Task: estimate the ML-DFT-r2SCAN result for Hg7OsCr22S40 [C2].
Answer: cohesive energy 3.80 eV/atom

Task: estimate the ML-r2SCAN+rVV10 result for Ba2GeSe3S [P21/m].
Answer: cohesive energy 4.44 eV/atom

Q: What does ML-r2SCAN+rVV10 give for H₁₂O₈SSe₁₄ [P-1]?
A: The cohesive energy is 3.18 eV/atom.

Q: What does ML-DFT-r2SCAN give for BiInLa₄NdScTe₁₂ [P1]?
A: The cohesive energy is 4.19 eV/atom.

Task: estimate the ML-r2SCAN+rVV10 result for Br₄CuMo [P6₃mc].
Answer: cohesive energy 3.32 eV/atom

Q: What does ML-r2SCAN+rVV10 give for ordered In₂.₅Ga₀.₅S₄ [F-43m]?
A: The cohesive energy is 3.62 eV/atom.

Q: What does ML-r2SCAN+rVV10 give for Na3SbSe2S2 [C2]?
A: The cohesive energy is 3.11 eV/atom.

Q: What does ML-DFT-r2SCAN give for Au₂Ca₅Pt₂ [Cmce]?
A: The cohesive energy is 4.03 eV/atom.

Task: estimate the ML-DFT-r2SCAN result for Au₇CoIr₄Ni₈ [I4/mmm].
Answer: cohesive energy 4.65 eV/atom

Task: estimate the ML-DFT-r2SCAN result for HgN₂Si [R3m].
Answer: cohesive energy 3.81 eV/atom

Task: estimate the ML-DFT-r2SCAN result for CaSbBr5 [P21/c].
Answer: cohesive energy 3.01 eV/atom

Task: estimate the ML-DFT-r2SCAN result for O₃PuSc [Imma].
Answer: cohesive energy 6.81 eV/atom